Estimates, from a fitted model

For each compound: ML-estimated atomic volume Ω [Å³]; ML-estimated enthalpy of formation [eV/at.]; ML-estimated bulk modulus B [GPa]; ML-estimated indentation hardness [GPa]
SnSe$_{0.87}$S$_{0.09}$O$_{0.01}$I$_{0.03}$: 27.1 -0.44 32.5 0.80
Li13Ge3InS16: 19.57 -1.1 36.5 2.30
Mo$_2$MnSrO$_8$: 14.65 -2.3 59 4.09
LiMn$_{1.01}$Co$_{0.99}$O$_4$: 9.53 -1.9 116 8.2
Ag2InDyTe4: 29.7 -0.65 38.8 1.22
MgWO3.6Se0.4: 12.83 -2.4 107 6.1
Na$_2$CuLi$_4$Te$_2$O$_{10}$ (P2$_1$/c, no. 14): 10.55 -1.8 81 4.93
NaEuP$_2$Se$_6$: 25.9 -0.9 28.0 1.65